Machine-learning estimates, not calculations

Formula  Theory  Remark  Separation work [J/m2]
rhombohedral KSmS$_2$(0001) with an orthorhombic Ni$_2$Si(100) overlayer  ML-predicted r2SCAN+rVV10  this method failed a lab check: work of separation  0.4